Task: estimate the ML-r²SCAN result for Bi2TiO5 (Cmc21) (at 300 K).
Answer: median v$_{g}$ (heat carriers) 1.87 km s⁻¹